Estimates from a network trained on simulations for known or invented materials (not calculations):

ML-DFT (PBEsol) predicts that GaLa3Mg3Ni2 (P-62m) has a predicted energy gap of 0.0 eV.
ML-r2SCAN meta-GGA predicts that LaTiO2N (Imma) (remark: without LO-TO splitting) has a highest Γ-point phonon frequency of 822 cm-1.
ML-DFT (PBEsol) predicts that a Mn2Na3NpS6(001) slab (C2/m) has an E_surf of 0.4 J/m2.
ML-r2SCAN meta-GGA predicts that an Ag2Rh9Ta(01-12) slab (R-3m) has an E_surf of 2.0 J/m2.
ML-r2SCAN with HSE06 band edges gives Zr on Nd's site in Nd2Mg6Te3S6 (C2/m) (remark: further charges may be stable; 4f levels left out) a (+1/0) CTL above the VBM of 1.4 eV.
ML-r2SCAN meta-GGA gives Nb3Au on amorphous Al2O3 (remark: a learned potential made the glass; this method failed a lab check) a Φm,eff of 4.1 eV.
ML-r2SCAN+rVV10 predicts that PtS4SiTl2 (P2_1/m) has a predicted energy gap of 1.1 eV.
ML-HSE06 hybrid DFT gives AgNaO4W (Pnma) an optical permittivity ε_opt of 3.3.
ML-HSE06 hybrid DFT predicts that MgZrGe2In2 (I-42d) has a predicted energy gap of 0.0 eV.
ML-HSE06 + SOC predicts that the In0.5625Ga0.4375As–Zn0.375Cd0.1875Mg0.4375Se heterointerface, (110) orientation, at the in-plane lattice constant of GaAs (remark: this method failed a lab check) has a barrier height for holes going from the first layer to the second layer of 1.4 eV.
an ML model of the study of adsorption in HSE06+D4 (starting from r2SCAN's structures) gives a MnW(110) slab (Pm-3m) an energy of adsorption of CO from the D4-corrected HSE06 hybrid functional of -2.5 eV.
ML-r2SCAN meta-GGA predicts that Ta2CuB10 (Pbam) has a ΔHf of -0.2 eV/atom.
ML-r2SCAN meta-GGA predicts that FeMn3V2 (P4/mmm) has a ΔHf of -0.2 eV/atom.
ML-r2SCAN and r2SCAN+rVV10 gives CaOSb2Sr3 (I4mm) a static εr of 17.
ML-PBE0 predicts that Ca3O15Sn3Ti2Zr (C2/c) has an optical permittivity ε_opt of 3.8.
ML-r2SCAN meta-GGA predicts that Nb at infinite dilution in hafnium (P6/mmm) has an E_sol relative to the pure solute element of 0.6 eV.
ML-r2SCAN meta-GGA predicts that a neutral Se vacancy defect (VSe) in Ag2BeSe4Th (I-4) (at the Se-rich extreme) has an E_f of 2.6 eV.
ML-r2SCAN meta-GGA gives amorphous Ga46Mg34Y20 oxide (remark: a learned potential made the glass) a predicted electronic gap counting tail states of 3.5 eV.
ML-r2SCAN+rVV10 with HSE06 band edges gives ThN(110) on BiCuS2(001) (remark: this method failed a lab check) a Schottky barrier height for electrons of 0.2 eV.
ML-r2SCAN meta-GGA predicts that AuNbZr2 (P4/mmm) has an unscreened plasma frequency of 5.0 eV.
ML-r2SCAN meta-GGA gives a neutral In vacancy in In5Pt4 (Pnma) (In-rich) an E_f of 1.6 eV.
ML-DFT (PBEsol) gives CCl8Sc5 (C2/m) a room-temperature resistivity of 126 μΩ-cm.
ML-r2SCAN meta-GGA predicts that BeP2Si (Pna2_1) has an isotopically pure average lattice thermal conductivity at 300 K (r2SCAN, BTE) of 102 W/(m K).
ML-r2SCAN+rVV10 gives a neutral O vacancy in HBrO3 (P212121) (O-rich) an E_f of 0.7 eV.